ML estimates for materials that may not exist (not calculations)

GaAs0.25Sb0.75–GaSb heterointerface, (001) orientation, at the in-plane lattice constant of AlSb by ML-HSE06+SOC (remark: this method failed a lab check) -> hole barrier from the first layer into the second 0.00 eV